Predictions of a model fitted to DFT for real and hypothetical materials

ML-r2SCAN+rVV10 predicts that a film of NiAl(110) on O-terminated PdCoO₂(0001) (remark: this method failed a lab check) has an interfacial cleavage energy of 3.31 J/m^2. ML-r2SCAN+rVV10 gives a film of NiAl(110) on α-cristobalite-structured SiO₂(001) (remark: this method failed a lab check) an interfacial cleavage energy of 1.72 J/m^2. ML-r2SCAN+rVV10 predicts that a film of Zn(0001) on YVO₄(110) (remark: this method failed a lab check) has an interfacial cleavage energy of 0.45 J/m^2. ML-r2SCAN+rVV10 gives a film of Zr(0001) on HfSiO₄(101) (remark: this method failed a lab check) an interfacial cleavage energy of 2.10 J/m^2.